In0.375Al0.625P/GaAs0.625Sb0.375 on InP(001) / ML-HSE06 + SOC (remark: this method failed a lab check) / band offset VBM(In0.375Al0.625P) − VBM(GaAs0.625Sb0.375): -0.92 eV
YNiSb [F-43m], Te on Sb's site, in the growth that favours it most / ML-r2SCAN with HSE06 band edges (remark: further charges may be stable) / defect formation energy E^f for a mid-gap Fermi level: 0.31 eV
I4/mmm In(001) contact on I-42d ZnGeAs2(100) / ML-r2SCAN+rVV10 with HSE06 band edges (remark: this method failed a lab check) / Ec − EF at the interface: 0.68 eV
Cu2Hg6Pd5Pt5(100) surface [No. 12] / ML-DFT-r2SCAN / surface energy σ: 0.95 J/m^2
CoNiFe4 [P4/mmm], (001) surface / ML-RPBE / DFT-RPBE adsorption energy E_ads of O: -0.61 eV
InZrTaN4 [No. 74] / ML-DFT-r2SCAN / optical dielectric constant calculated with r2SCAN: 9.6
K2Li2Ge7N6O7 [No. 2] / ML-DFT-r2SCAN (remark: without LO-TO splitting) / highest phonon wavenumber at q = 0 (without LO–TO splitting): 967 cm-1
amorphous Si-Ba-O-N (cation ratio Si:Ba = 72:28, N/(N+O) = 0.17) / ML-r2SCAN with HSE06's shift (remark: a learned potential made the glass; this method failed a lab check) / predicted Tauc gap energy ET: 5.36 eV
Mg6Te5S [No. 12] / ML-DFT-r2SCAN / hole effective mass mp*: 0.58 m_0
Ho2Mo3O10(SeO3)2·H2O [No. 11] / ML-DFT-HSE06 (remark: 4f levels left out) / predicted band gap: 4.08 eV
AlAs0.875Sb0.125/In0.5Al0.5As on GaSb(001) / ML-HSE06 + SOC (remark: this method failed a lab check) / band offset CBM(In0.5Al0.5As) − CBM(AlAs0.875Sb0.125): -0.18 eV
Cs2LiAlH6 [No. 164] / ML-DFT-r2SCAN / B0: 17.9 GPa